Learned estimates of DFT results for materials that may not exist

According to ML-r2SCAN+rVV10, tetragonal bismuth oxyfluoride (001) covered by cubic diiridium phosphide (110) (remark: this method failed a lab check) has a W_sep of 0.70 J m-2.